Rough figures, taken from calculations and perturbed at random

approximate HSE06 predicts that the N_O-Si_Hf complex in m-hafnium(IV) oxide has a pair binding energy (energy released on pairing) for N_O^{2+} + Si_Hf^{0} -> (N_O–Si_Hf)^{2+} of 2.37 eV. approximate HSE06 predicts that the B_C-B_Si complex in 3C-carborundum (space group F-43m) has a pair binding energy (energy released on pairing) for neutral defects of 1.65 eV. approximate HSE06 gives the Sc_Hf-Sc_Hf complex in ordered Hf0.5Zr0.5O2 (space group Pc) (an ordered alloy) a pair binding energy (energy released on pairing) for Sc_Hf^{-} + Sc_Hf^{-} -> (Sc_Hf–Sc_Hf)^{2-} of -0.24 eV.